Surrogate-model predictions

β-Si3N4 (P63/m), Ga on N's site next to a vacancy of Si | surrogate DFT-HSE06 | binding energy Eb (positive = bound) for (Ga_N-V_Si)^{+2} formed from Ga_N^{+2} + V_Si^{0}: 7.61 eV
monoclinic ZrO2 (P21/c), Ba on Zr's site next to Mg on Zr's site | estimated DFT-HSE06 | binding energy Eb (positive = bound) for (Ba_Zr-Mg_Zr)^{0} formed from Ba_Zr^{0} + Mg_Zr^{0}: 1.62 eV
o-hafnium oxide (Pca2_1, No. 29), Li interstitial adjacent to a W-on-Hf substitution | surrogate DFT-HSE06 (remark: shallow levels aren't counted) | transition level (-2/0) above Ev: 4.8 eV
diamond cubic Si (Fd-3m), Ti on Si's site next to interstitial Cr | estimated DFT-HSE06 | binding energy Eb (positive = bound) for (Ti_Si-Cr_i)^{+1} formed from Ti_Si^{0} + Cr_i^{+1}: 0.34 eV
corundum (alumina), interstitial O adjacent to a Cl interstitial | ML-predicted DFT-HSE06 (remark: shallow levels aren't counted) | double donor level (+1/+2) below Ec: 7.22 eV
SiC (P63mc), Mg migration by the interstitial mechanism, 4H, charge +2 | surrogate DFT-r2SCAN | migration barrier: 2.43 eV
gallium nitride (GaN), Sr-on-Ga substitution adjacent to a Sr-on-Ga substitution | ML-predicted DFT-HSE06 | binding energy Eb (positive = bound) for neutral pair from neutral constituents: 0.41 eV
aluminum nitride (AlN), K-on-Al substitution adjacent to an As-on-N substitution | surrogate DFT-HSE06 (remark: shallow levels aren't counted) | double donor level (+1/+2) above Ev: 1.2 eV
β-gallium oxide, Na interstitial adjacent to a Fe-on-Ga substitution | ML-estimated DFT-HSE06 (remark: shallow levels aren't counted) | donor level (0/+1) above Ev: 3.17 eV
diamond-cubic carbon (Fd-3m, No. 227), Ni_i migration, q = +2 | ML-estimated DFT-HSE06 | migration barrier: 1.12 eV
low quartz (silica), F interstitial adjacent to a Lu-on-Si substitution | ML-DFT-HSE06 | binding energy Eb (positive = bound) for (Lu_Si-F_i)^{0} formed from Lu_Si^{0} + F_i^{0}: 1.63 eV
rhombohedral lanthanum aluminate (R-3c, No. 167), Ni interstitial adjacent to a Mo-on-La substitution | ML-predicted DFT-HSE06 | binding energy Eb (positive = bound) for neutral pair from neutral constituents: 1.18 eV
monoclinic ordered Hf0.5Zr0.5O2 (Pc, No. 7), Sc-on-Hf substitution adjacent to a Cu-on-Hf substitution, ordered arrangement of the alloy atoms | ML-estimated DFT-HSE06 (remark: shallow levels aren't counted) | transition level (-4/-3) above Ev: 3.08 eV
anatase titanium dioxide, F interstitial adjacent to a Hf-on-Ti substitution | estimated DFT-HSE06 (remark: shallow levels aren't counted) | acceptor level (-1/0) above Ev: 1.1 eV
bixbyite scandium oxide (Ia-3, No. 206), Bi_i migration, q = +1 | ML-estimated DFT-r2SCAN | migration barrier: 1.45 eV
germanium (Ge), substitutional Hf adjacent to substitutional Bi | surrogate DFT-HSE06 | binding energy Eb (positive = bound) for Fermi energy at the conduction band edge: 0.11 eV
Si2N2O (Cmc21), Cu on Si's site next to a vacancy of N | estimated DFT-HSE06 (remark: shallow levels aren't counted) | double acceptor level (-2/-1) above Ev: 2.96 eV
tetragonal zirconium silicate (ZrSiO4) (I4_1/amd, No. 141), Sn-on-Zr substitution adjacent to a S-on-O substitution | ML-predicted DFT-HSE06 | binding energy Eb (positive = bound) for (S_O-Sn_Zr)^{0} formed from S_O^{0} + Sn_Zr^{0}: 0.47 eV
magnesium oxide (MgO), N interstitial adjacent to a Li-on-Mg substitution | ML-estimated DFT-HSE06 (remark: shallow levels aren't counted) | double donor level (+1/+2) above Ev: 0.77 eV
bulk 2H-tungsten diselenide (P6_3/mmc, No. 194), In_i migration, q = +1 | ML-predicted DFT-HSE06 | migration barrier: 1.35 eV
cubic yttrium oxide, Sn-on-Y substitution adjacent to a N-on-O substitution | ML-DFT-HSE06 | binding energy Eb (positive = bound) for (N_O-Sn_Y)^{+1} formed from N_O^{0} + Sn_Y^{+1}: 0.71 eV